formula & space group & theory & density [g/cm³] \\
\hline
RbFe₂TaO₆ (rubidium iron tantalum oxide) & C2/m & ML-PBE0 & 4.80 \\